# Machine-learning estimates (not first-principles results)

[ML-DFT-r2SCAN] Li2 Nb1 O12 Sb1 Sr6 (space group P3, No. 143), (0001)-oriented surface: ionization energy = 3.9 eV